Approximate values from a learned model for known or invented materials:

ML-r2SCAN on a learned potential's paths predicts that Pb migration by the interstitial mechanism in Pb2ZrRuO6 (space group I4mm) (charge: 2, path: the easiest) has a migration barrier of 0.2 eV.
ML-DD-RSH-CAM predicts that As vacancy in Mg2Si2AsP3 (space group C2) (remark: further charges may be stable) has a transition level above valence band (0/-1) of 1.3 eV.
ML-HSE06+SOC predicts that the ZnSe/Al0.125Ga0.875As0.875P0.125 heterojunction, coherently strained to (001)-oriented GaAs0.875P0.125 (remark: this method failed a lab check) has a hole barrier from the first layer into the second of -0.8 eV.
an ML model of a dielectric-dependent hybrid+SOC gives the Sr0.5Ca0.5SnO3/NaSbO3 heterojunction, coherently strained to (001)-oriented LSAT (remark: this method failed a lab check) a hole barrier from the first layer into the second of 0.3 eV.
ML-HSE06+SOC gives the Al0.375Ga0.625As0.9375P0.0625/AlAsP (P content 56.25%) heterojunction, coherently strained to (110)-oriented Ge (remark: this method failed a lab check) an electron barrier from the first layer into the second of -0.4 eV.
ML-DFT-HSE06 gives cubic K4MgPu3O12 (space group Im-3m) an electronic permittivity of 4.6.
ML-r2SCAN+rVV10 gives amorphous Si77Fe14Ba9 oxynitride with 56% N (remark: a learned potential made the glass) a Young's modulus of 134 GPa.
ML-DFT-HSE06 gives Sn2TeH2 (space group R-3m) a predicted band gap of 0.5 eV.
ML-r2SCAN+rVV10 gives the cubic HoTl(110)/hexagonal Ru(0001) interface (remark: this method failed a lab check) a work of separation of 3.5 J/m².
ML-DFT-r2SCAN gives a V2H/ZnS(001) Schottky contact an interface energy of 0.6 J/m².
ML-r2SCAN+rVV10 predicts that Na7In3Ga7Sb8 (space group P-6m2) has a shear modulus of 18 GPa.
ML-r2SCAN with HSE06 band edges gives V_Te in tetragonal MgHgTe2 (space group P-4m2) (remark: further charges may be stable) a transition level above valence band (0/-1) of 1.3 eV.